A fitted model's guesses for materials that may not exist.

ML-r2SCAN meta-GGA run on Ta₄InTe₅ (C2/m, no. 12) finished: Drude plasma energy ħΩ_p = 2.01 eV
ML-r2SCAN meta-GGA run on Zr8Ti3Al2In3 (Cmme) finished: Drude plasma energy ħΩ_p = 1.92 eV